Estimated by a model fitted to DFT

## polar orthorhombic hafnia [Pca2₁], N on the O site paired with an O vacancy
surrogate HSE06 results
binding energy Eb (neutral pair from neutral constituents, isolated defects minus complex): 2.37 eV